Machine-learning estimates, not calculations

Calculations on cubic ZrO2(111) covered by Ga2S3(010) with ML-r2SCAN+rVV10 yield a work of separation of 0.52 J/m².
Calculations on RuAl(100) covered by TiB(101) with ML-r2SCAN+rVV10 yield a work of separation of 6.51 J/m².
With ML-r2SCAN+rVV10, we obtain for hexagonal NbN(10-10) covered by TaAs(001) a work of separation of 3.39 J/m².
With ML-r2SCAN+rVV10, we obtain for Fm-3m NbN(100) on P-3m1 Ni2In3(0001) a work of separation of 1.41 J/m².
With ML-r2SCAN+rVV10, we obtain for FeNi3(100) covered by LaCuO3(01-12) a work of separation of 4.46 J/m².
Calculations on the interface between Ir(001) and corundum-structured In2O3(11−20) with ML-r2SCAN+rVV10 (remark: this method failed a lab check: a work of adhesion's change between two substrates) yield a work of separation of 2.09 J/m².
Calculations on Nb2O5(001) covered by RbLaO2(0001) with ML-r2SCAN+rVV10 yield a work of separation of 0.34 J/m².
With ML-r2SCAN+rVV10, we obtain for AcCl3(10-10) covered by RbLuO2(10-14) a work of separation of 0.6 J/m².